Estimates, from a fitted model

# ML-estimated E_g [eV]; ML-estimated heat of formation [eV/atom]; ML-estimated Debye θ [K]; ML-estimated T_m [K]
lithium praseodymium selenide (LiPrSe$_2$) is 2.39, -1.9, 246, 1600
europium sulfide (Eu$_2$S$_3$) is 1.69, -2.2, 264, 1800
cerium tungsten nitride (Ce$_3$WN$_6$) is 1.74, -1.4, 362, 2100
Sb$_{0.98}$In$_{0.02}$SRh is 0.93, -0.66, 362, 1600
FeTa2AsO5 is 1.11, -2.3, 360, 1700
Hf$_{0.918}$Te$_{0.102}$S$_2$ is 1.61, -1.7, 230, 1700
titanium aluminum copper oxide (Ti$_{0.35}$Al$_{0.65}$CuO$_2$) [R$\bar{3}$m] is 2.38, -2.3, 550, 1700
Bi2SeS2 is 0.56, -0.32, 191, 990
zinc selenide (Zn$_2$Se$_3$) is 1.88, -0.62, 243, 1100
lithium aluminum sulfide (LiAlS$_2$) is 4.84, -1.5, 420, 1500
strontium copper tungsten sulfide (Sr$_2$CuWS$_6$) is 1.41, -1.3, 245, 1300
Rb2Te0.06Mo1.94O7 is 3.42, -2.1, 233, 900
In$_4$Sr$_4$GeSe$_{12}$ is 2.20, -1.3, 197, 1200
In1.8Cu0.2Se2.7 is 1.27, -0.60, 186, 1200
barium cadmium zinc sulfide (Ba$_2$Cd$_{0.04}$Zn$_{0.96}$S$_3$) is 3.16, -2.0, 252, 1600
Li0.2Ag0.8Cl [Fm-3m] is 3.43, -0.9, 162, 690
Pb0.57Ag0.43Se is 0.33, -0.32, 152, 1000
strontium lead fluoride (Sr$_{0.95}$Pb$_{0.05}$F$_2$) is 8.88, -4.1, 365, 1600
GaSe0.29S0.71 is 2.43, -1.0, 236, 1200
cesium neodymium iodide (CsNd$_2$I$_5$) is 0.99, -1.7, 115, 990
MnYbAsS is 0.80, -1.3, 242, 1500
Bi$_{1.73}$Sb$_{0.27}$Te$_3$ is 0.16, -0.15, 161, 860
Ta$_3$Y$_4$Dy$_3$Sr$_6$O$_{24}$ is 4.61, -3.6, 433, 2500
Ag2MoSe4 is 1.35, -0.26, 147, 810